Output of a DFT surrogate for possibly hypothetical materials.

compound, symmetry, theory, C44 [GPa]
Sr₄Y₁₂PdPt, P6₃/mcm, ML-r2SCAN, 18